Machine-learning estimates, not calculations

estimated r2SCAN+rVV10 run on Pnma ZrGe(110) on Cmme Pb2OClF(010) (remark: this method failed a lab check: work of separation) finished: work of interfacial separation = 0.8 J/m²
estimated r2SCAN+rVV10 run on trinickel boride (001) (Pnma)/NaScO₂ (10-14) (R-3m) (remark: this method failed a lab check: work of separation) finished: work of interfacial separation = 1.4 J/m²
estimated r2SCAN+rVV10 run on rhodium silicide (110) (P2₁3)/ThNiSn (110) (F-43m) (remark: this method failed a lab check: work of separation) finished: work of interfacial separation = 3.1 J/m²
estimated r2SCAN+rVV10 run on BaNbO₃ (110) (Pm-3m)/LuMg (110) (Pm-3m) finished: work of interfacial separation = 2 J/m²
estimated r2SCAN+rVV10 run on diyttrium carbide (0001) (R-3m)/zinc metavanadate (001) (C2/m) (remark: this method failed a lab check: work of separation) finished: work of interfacial separation = 3.1 J/m²
estimated r2SCAN+rVV10 run on niobium (100) (Im-3m)/Li₂CeP₂ (10-11) (P-3m1) (remark: this method failed a lab check: work of separation) finished: work of interfacial separation = 3 J/m²
estimated r2SCAN+rVV10 run on titanium diselenide (0001) (P-3m1)/NaInSe₂ (01-12) (R-3m) (remark: this method failed a lab check: work of separation) finished: work of interfacial separation = 0.2 J/m²
estimated r2SCAN+rVV10 run on yttrium dihydride (111) (Fm-3m)/gallium arsenate (0001) (P3₁21) (remark: this method failed a lab check: work of separation) finished: work of interfacial separation = 2.1 J/m²
estimated r2SCAN+rVV10 run on PaAs (100) (Fm-3m)/neodymium diselenide (100) (P2₁/c) (remark: this method failed a lab check: work of separation) finished: work of interfacial separation = 1.8 J/m²
estimated r2SCAN+rVV10 run on R-3m PtCoO2(0001) on P6/mmm HfB2(0001) finished: work of interfacial separation = 7.4 J/m²
estimated r2SCAN+rVV10 run on CoPt (100) (P4/mmm)/iron (100) (Im-3m) finished: work of interfacial separation = 3.7 J/m²
estimated r2SCAN+rVV10 run on cobalt (10-10) (P6₃/mmc)/neodymium orthoborate (100) (Pnma) (remark: this method failed a lab check: work of separation) finished: work of interfacial separation = 1.4 J/m²
estimated r2SCAN+rVV10 run on silicon nitride (10−10) (α-silicon nitride structure)–lead (001) interface (remark: this method failed its lab check) finished: work of separation (WoS) = 1.3 J/m²
estimated r2SCAN+rVV10 run on zinc fluoride (100) (rutile type)–aluminum (001) interface (remark: this method has passed no lab check, and failed one on pairs that react) finished: work of separation (WoS) = 1.2 J/m²
estimated r2SCAN+rVV10 run on niobium tetratelluride (110) (P4/mcc)/nickel monoaluminide (110) (Pm-3m) finished: work of interfacial separation = 0.9 J/m²
estimated r2SCAN+rVV10 run on P6/mmm La10Si8O3(10-10) on Pm-3m ErMg(111) finished: work of interfacial separation = 2.1 J/m²
estimated r2SCAN+rVV10 run on SrAg₅ (0001) (P6/mmm)/germanium dioxide (10-10) (P3₁21) (remark: this method failed a lab check: work of separation) finished: work of interfacial separation = 2.8 J/m²
estimated r2SCAN+rVV10 run on zirconium ditelluride (0001) (P-3m1)/diyttrium carbide (0001) (R-3m) finished: work of interfacial separation = 1.8 J/m²
estimated r2SCAN+rVV10 run on ZrIr₃ (111) (Pm-3m)/NbPd₃ (001) (I4/mmm) finished: work of interfacial separation = 5.3 J/m²
estimated r2SCAN+rVV10 run on ruthenium dioxide (110) (P4₂/mnm)/silver molybdate (110) (Fd-3m) (remark: this method failed a lab check: work of separation) finished: work of interfacial separation = 1 J/m²
estimated r2SCAN+rVV10 run on Ba₂OTe (001) (P4/nmm)/Sr₄As₂O (001) (I4/mmm) finished: work of interfacial separation = 0.8 J/m²
estimated r2SCAN+rVV10 run on aluminum (111) (Fm-3m)/dinickel boride (211) (I4/mcm) finished: work of interfacial separation = 3.8 J/m²
estimated r2SCAN+rVV10 run on gold (100) (Fm-3m)/Ti₂GaC (0001) (P6₃/mmc) finished: work of interfacial separation = 4.4 J/m²
estimated r2SCAN+rVV10 run on zirconium (10-11) (P6₃/mmc)/tantalum nitride (10-10) (P-6m2) finished: work of interfacial separation = 3.9 J/m²